compound & space group & system & theory & result \\
\hline
ScPtGe & Pnma, No. 62 & (210)-oriented surface & ML-RPBE & adsorption energy of O by RPBE -1.06 eV \\
cotunnite-type magnesium hydride & - & - & ML-r²SCAN & mean lattice thermal conductivity with one isotope of each element at 300 K by the Boltzmann equation in r2SCAN 13.6 W/(m K) \\
PbTiI6 & P41212, No. 92 & - & ML-r²SCAN & bulk modulus 8.9 GPa \\
Ga16BiAs15 & I-43m, No. 217 & - & ML-r²SCAN+rVV10 & mean electron mass 0.058 electron masses \\